Formula, Symmetry, System, Method, Remark, Defect formation energy at mid-gap [eV]
Ca3Al2P4, "C2/c, monoclinic", "Li_Ca, under the most favorable growth conditions for the defect", ML-r2SCAN with HSE06 band edges, further charges may be stable, 0.30